Estimated by a model fitted to DFT

crystal  theory  remark  work of separation W_sep [J m⁻²]
Ni3Si (111)/BaMoO3 (111) stack  ML-estimated r²SCAN+rVV10  -  3.05
Pt (111) in contact with Sb2O3 (100) (valentinite type)  ML-estimated r²SCAN+rVV10  this method failed a lab check: a work of adhesion's change between two substrates  0.9
MoSi2 (110)/Al (111) stack  ML-estimated r²SCAN+rVV10  -  2.52
NiSi (011)/ZnGeN2 (100) stack  ML-estimated r²SCAN+rVV10  this method failed a lab check: work of separation  3.09
Fm-3m CsF(110) on I4/mmm Ba2SnO4(001)  ML-estimated r²SCAN+rVV10  -  0.53
Ti3B4 (001)/AlGaN2 (010) [wurtzite (10-10)] stack  ML-estimated r²SCAN+rVV10  this method failed a lab check: work of separation  2.56
Hf3AlN (010)/TaN (11-20) (P-6m2) stack  ML-estimated r²SCAN+rVV10  -  4.03
Ti (0001) in contact with NbC (110) (rock salt type)  ML-estimated r²SCAN+rVV10  this method has passed no lab check, and failed one on pairs that react  5.48
LuMg (100)/RbLaO2 (0001) stack  ML-estimated r²SCAN+rVV10  this method failed a lab check: work of separation  0.21
K2Te (111)/ZrCl2 (0001) stack  ML-estimated r²SCAN+rVV10  -  0.13
TiAl3 (001)/CuSe2 (101) stack  ML-estimated r²SCAN+rVV10  -  3.06
NiMnSb (111)/NiB (010) stack  ML-estimated r²SCAN+rVV10  -  3.08